Predictions of a model fitted to DFT for known or invented materials (not calculations)

With ML-r2SCAN+rVV10 with HSE06 band edges, we obtain for P63/mmc Ti(0001) on I-42d CuAlS2(103) (remark: this method failed a lab check) an electron Schottky barrier of 1.5 eV.
With ML-r2SCAN+rVV10 with HSE06 band edges, we obtain for BaZrN$_2$(001) [P4/nmm] covered by TiC(100) [Fm$\bar{3}$m] (remark: this method failed a lab check) an electron Schottky barrier of 0.4 eV.
With ML-r2SCAN+rVV10 with HSE06 band edges, we obtain for P213 RhSi(110) on P63mc CdS(10-10) (remark: this method failed a lab check) an electron Schottky barrier of 0.4 eV.
Calculations on BaPdS$_2$(110) [Cmcm] covered by Pt(111) [Fm$\bar{3}$m] with ML-r2SCAN+rVV10 with HSE06 band edges (remark: this method failed a lab check) yield an electron Schottky barrier of 0.2 eV.
Calculations on MgCO$_3$(10$\bar{1}$4) [R$\bar{3}$c] covered by Ru(10$\bar{1}$1) [P6$_3$/mmc] with ML-r2SCAN+rVV10 with HSE06 band edges (remark: this method failed a lab check) yield an electron Schottky barrier of 2.6 eV.
With ML-r2SCAN+rVV10 with HSE06 band edges, we obtain for InC(11$\bar{2}$0) [P6$_3$mc] covered by HoTl(110) [Pm$\bar{3}$m] (remark: this method failed a lab check; 4f levels left out) an electron Schottky barrier of 0.2 eV.
Calculations on MnPS$_3$(001) [C2/m] covered by WTe$_2$(001) [Pmn2$_1$] with ML-r2SCAN+rVV10 with HSE06 band edges (remark: this method failed a lab check) yield an electron Schottky barrier of 0.9 eV.
Calculations on LaSeF(10$\bar{1}$0) [P6$_3$/mmc] covered by LaTe(100) [Fm$\bar{3}$m] with ML-r2SCAN+rVV10 with HSE06 band edges (remark: this method failed a lab check) yield an electron Schottky barrier of -0.1 eV.
With ML-r2SCAN+rVV10 with HSE06 band edges, we obtain for P63/mcm Ti5Si3(10-10) on Pna21 MgGeN2(120) (remark: this method failed a lab check) an electron Schottky barrier of 1.4 eV.
With ML-r2SCAN+rVV10 with HSE06 band edges, we obtain for LaBO$_3$(101) [Pnma] covered by MoP$_2$(021) [Cmc2$_1$] (remark: this method failed a lab check) an electron Schottky barrier of 3.7 eV.
With ML-r2SCAN+rVV10 with HSE06 band edges, we obtain for RuSi(100) [P2$_1$3] covered by YPd$_3$(100) [Pm$\bar{3}$m] (remark: this method failed a lab check) an electron Schottky barrier of 0.5 eV.
Calculations on HfO$_2$(100) [Pca2$_1$] covered by Zr$_2$Ni(110) [I4/mcm], lattice match 2 with ML-r2SCAN+rVV10 with HSE06 band edges (remark: this method failed a lab check) yield an electron Schottky barrier of 1.4 eV.
Calculations on La$_4$Ti$_3$O$_{12}$(0001) [R$\bar{3}$] covered by ZrH$_2$(101) [I4/mmm] with ML-r2SCAN+rVV10 with HSE06 band edges (remark: this method failed a lab check) yield an electron Schottky barrier of 0.4 eV.
With ML-r2SCAN+rVV10 with HSE06 band edges, we obtain for Cu$_2$SiS$_3$(010) [Cc] covered by NbIr$_3$(110) [Pm$\bar{3}$m] (remark: this method failed a lab check) an electron Schottky barrier of 1.5 eV.
With ML-r2SCAN+rVV10 with HSE06 band edges, we obtain for BaTiO$_3$(11$\bar{2}$0) [R3m] covered by YCu$_5$(0001) [P6/mmm] (remark: this method failed a lab check) an electron Schottky barrier of 0.2 eV.
Calculations on MgAs$_4$(100) [P4$_1$2$_1$2] covered by Sb(0001) [R$\bar{3}$m] with ML-r2SCAN+rVV10 with HSE06 band edges (remark: this method failed a lab check) yield an electron Schottky barrier of 0.8 eV.